Machine-learning estimates, not calculations

With estimated HSE06, we obtain for a nearest-neighbor Ga_O–Nb_Hf pair in zircon-type hafnium(IV) silicate a binding energy (positive if they attract) (Fermi level at the valence band's top) of -1.22 eV.
Calculations on a nearest-neighbor Si_B–Liᵢ pair in h-boron nitride (space group P6₃/mmc) with ML-estimated HSE06 (remark: shallow levels aren't counted) yield a transition level above valence band (+2/+1) of 2.31 eV.